Q: What does an ML model of a dielectric-dependent hybrid + spin-orbit coupling give for the interface of PbSn0.75Hf0.25O3 with Ba0.5Sr0.5Zr0.5Sn0.5O3, pseudomorphic on BaSnO3(001) (remark: this method failed a lab check)?
A: The hole barrier from the first layer into the second is 1.01 eV.

Q: What does an ML model of a dielectric-dependent hybrid + spin-orbit coupling give for KTaO3/SrSnO3 on LSAT(001) (remark: this method failed a lab check)?
A: The hole barrier from the first layer into the second is 0.40 eV.